Properties predicted by machine learning for real and hypothetical materials.

crystal & space group & case & functional & result \\
\hline
Ca$_{3}$CrP$_{4}$ & Pmn2$_{1}$, no. 31 & evaluated at temperature T = 300 K & ML-r2SCAN meta-GGA & lattice contribution to thermal conductivity in the isotopically pure limit 3.3 W/(m·K) \\
Zn$_{5}$In$_{3}$P$_{5}$S$_{9}$ & I4/m, no. 87 & - & ML-r2SCAN meta-GGA & average lattice thermal conductivity κ$_{L}$ at room temperature without isotope scattering (Boltzmann transport equation, r2SCAN) 1.75 W/(m·K) \\
SrGaBSe$_{4}$ & P4/nbm, no. 125 & evaluated at temperature T = 300 K & ML-r²SCAN+rVV10 & lattice contribution to thermal conductivity in the isotopically pure limit 3.06 W/(m·K) \\
Ca$_{3}$Si$_{8}$P$_{14}$ & P2$_{1}$/c, no. 14 & temperature: 300 & ML-r²SCAN+rVV10 & average lattice thermal conductivity κ$_{L}$ at room temperature without isotope scattering (Boltzmann transport equation, r2SCAN) 2.93 W/(m·K) \\
Sr$_{2}$ZnWO$_{6}$ (strontium zinc tungstate) & Fm$\bar{3}$m, no. 225 & temperature: 300 & ML-r2SCAN meta-GGA & average lattice thermal conductivity κ$_{L}$ at room temperature without isotope scattering (Boltzmann transport equation, r2SCAN) 2.98 W/(m·K) \\
Sb2Te3 & P-3m1 & temperature: 300 & ML-r²SCAN+rVV10 & average lattice thermal conductivity κ$_{L}$ at room temperature without isotope scattering (Boltzmann transport equation, r2SCAN) 1.64 W/(m·K) \\
Cu$_{2}$FeSiSe$_{4}$ & I$\bar{4}$2m, no. 121 & - & ML-r²SCAN+rVV10 & average lattice thermal conductivity κ$_{L}$ at room temperature without isotope scattering (Boltzmann transport equation, r2SCAN) 6.1 W/(m·K) \\
Ru$_{2}$Se$_{3}$S & R$\bar{3}$, no. 148 & evaluated at temperature T = 300 K & ML-r²SCAN+rVV10 & lattice contribution to thermal conductivity in the isotopically pure limit 17.6 W/(m·K) \\
Sr$_{7}$Bi$_{2}$P$_{2}$O$_{16}$ & Pca2$_{1}$, no. 29 & - & ML-r²SCAN+rVV10 & average lattice thermal conductivity κ$_{L}$ at room temperature without isotope scattering (Boltzmann transport equation, r2SCAN) 0.87 W/(m·K) \\
TlSe2IO9 & R3m & at 300 K & ML-r2SCAN meta-GGA & lattice contribution to thermal conductivity in the isotopically pure limit 0.68 W/(m·K) \\
HgRh$_{2}$Se$_{4}$ & Fd$\bar{3}$m, no. 227 & - & ML-r2SCAN meta-GGA & average lattice thermal conductivity κ$_{L}$ at room temperature without isotope scattering (Boltzmann transport equation, r2SCAN) 4.3 W/(m·K) \\
Ge$_{4}$Se$_{3}$S & P$\bar{1}$, no. 2 & - & ML-r²SCAN+rVV10 & average lattice thermal conductivity κ$_{L}$ at room temperature without isotope scattering (Boltzmann transport equation, r2SCAN) 4.1 W/(m·K) \\
BiC$_{3}$N$_{3}$H$_{6}$S$_{6}$ & P$\bar{1}$, no. 2 & evaluated at temperature T = 300 K & ML-r2SCAN meta-GGA & lattice contribution to thermal conductivity in the isotopically pure limit 0.95 W/(m·K) \\
La4Si4O13 & P-1 & at 300 K & ML-r2SCAN meta-GGA & lattice contribution to thermal conductivity in the isotopically pure limit 1.94 W/(m·K) \\
Al$_{9}$Zn$_{6}$Ag$_{3}$Te$_{10}$S$_{12}$ & I$\bar{4}$, no. 82 & temperature: 300 & ML-r2SCAN meta-GGA & average lattice thermal conductivity κ$_{L}$ at room temperature without isotope scattering (Boltzmann transport equation, r2SCAN) 2.07 W/(m·K) \\
KAl$_{2}$P$_{3}$O$_{11}$ & P1, no. 1 & - & ML-r2SCAN meta-GGA & average lattice thermal conductivity κ$_{L}$ at room temperature without isotope scattering (Boltzmann transport equation, r2SCAN) 1.40 W/(m·K) \\